Machine-learning estimates, not calculations

crystal  method  remark  work of separation [J/m²]
Fm-3m Pt(111) on P-3m1 MgBr2(0001)  estimated r²SCAN+rVV10  this method failed a lab check: work of separation  0.44
Si (100)/CuInS₂ (101) stack  estimated r²SCAN+rVV10  -  1.55
Au (001) deposited on rock salt-type KBr (110)  estimated r²SCAN+rVV10  this method failed a lab check: a work of adhesion's change between two substrates  0.49
Y (0001) deposited on ζ-Fe2N-type V₂C (111)  estimated r²SCAN+rVV10  this method has passed no lab check, and failed one on pairs that react  3.32
TaNi₂ (110)/Cu₃Au (111) stack  estimated r²SCAN+rVV10  -  3.98
CuAu (110)/Nb₄O₅ (101) stack  estimated r²SCAN+rVV10  -  2.21
BaGeF₆ (011̄2)/AlF₃ (011̄2) stack  estimated r²SCAN+rVV10  -  1.34
Pd (100)/ZrB₂ (101̄1) stack  estimated r²SCAN+rVV10  -  4.15